# Values estimated by a neural network for possibly hypothetical materials (not first-principles results)

With ML-r2SCAN, we obtain for Zr2Ta (space group P6/mmm) a R(633 nm) of 58.0 %.

With ML-r2SCAN, we obtain for Al2Au4Sc3 (space group #12) a R(633 nm) of 54.3 %.

Calculations on Ag3In2La (space group #65) with ML-r2SCAN yield a R(633 nm) of 60.6 %.

Calculations on Cs4IrH6 (space group Im-3m) with ML-r2SCAN yield a R(633 nm) of 5.4 %.

With ML-r2SCAN, we obtain for Ba2IrPd6Sn (space group #166) a R(633 nm) of 53.5 %.

With ML-r2SCAN, we obtain for C2GaMn2Mo2Zn (space group #38) a R(633 nm) of 53.6 %.

With ML-r2SCAN, we obtain for CoLa8Rh4Si (space group #87) a R(633 nm) of 52.3 %.

Calculations on AlInTb (space group #189) with ML-r2SCAN yield a R(633 nm) of 57.1 %.